Task: estimate the ML-DFT (r2SCAN) result for orthorhombic V₆CrNi [Cmmm, #65].
Answer: resistivity–mean free path product along the best axis 8.7 ×10⁻¹⁶ Ω m²

Q: What does ML-r2SCAN shifted to the HSE06 gap give for orthorhombic NaLuO₂ [Pmna, #53]?
A: The n (E ∥ c, λ = 589 nm) is 1.82.

Q: What does ML-DFT (r2SCAN) give for tetragonal Hf₃V₆N [I4̄, #82]?
A: The C11 is 226 GPa.

Task: estimate the ML-DFT (r2SCAN) result for rhombohedral Ba₅OS₄ [R3̄m, #166].
Answer: maximum polar-mode LO frequency ω_LO 304 cm-1

Task: estimate the ML-DFT (r2SCAN) result for hexagonal Zn₆Ge₂Sb [P6̄2m, #189].
Answer: energy of the lowest-lying plasmon 14.1 eV

Task: estimate the ML-DFT (r2SCAN) result for LaVPt6 [P-3m1].
Answer: hydrostatic bulk modulus 189 GPa

Task: estimate the ML-DFT (r2SCAN) result for triclinic Hf₆NbAl₂GaCo₂ [P1, #1].
Answer: θ_Debye 300 K

Q: What does ML-DFT (r2SCAN) give for Ba2ScGaS5 [Cmc21]?
A: The largest shear component of the piezoelectric strain tensor is 6.9 pC/N.

Task: estimate the ML-r2SCAN+rVV10 result for VN(100) [Fm3̄m]/Ca₂Si(001) [Pnma].
Answer: interface dipole Δ 0.98 eV

Task: estimate the ML-r2SCAN+rVV10 with HSE06 band edges result for the K₃OI(100) [Pm3̄m]/MgRh₂O₄(100) [Fd3̄m] heterojunction.
Answer: CBO (K₃OI − MgRh₂O₄) -0.60 eV

Q: What does ML-DFT (r2SCAN) give for hexagonal TbNiIn [P6̄2m, #189]?
A: The reflectivity at 450 nm is 53.0 %.

Task: estimate the ML-r2SCAN+U result for cubic TlMnBr₃ [Pm3̄m, #221].
Answer: estimated bandgap volume deformation potential α_V 1.26 eV

Task: estimate the ML-r2SCAN shifted to the HSE06 gap result for rhombohedral Ba₃RhO₆ [R3̄, #148].
Answer: refractive index at a wavelength of 589 nm 2.83

Task: estimate the ML-DFT (r2SCAN) result for orthorhombic PtRh₂In₁₀ [Cmcm, #63].
Answer: formation energy E_f calculated with spin–orbit coupling (SOC) -0.33 eV/atom

Q: What does ML-r2SCAN+rVV10 give for NbRuS4 [Imm2]?
A: The ρλ along the worst axis is 421 ×10⁻¹⁶ Ω m².

Q: What does ML-r2SCAN with spin–orbit coupling give for monoclinic SrInAsO [Cc, #9]?
A: The valence-band linear Rashba/Dresselhaus spin-splitting coefficient is 0.2100 eV Å.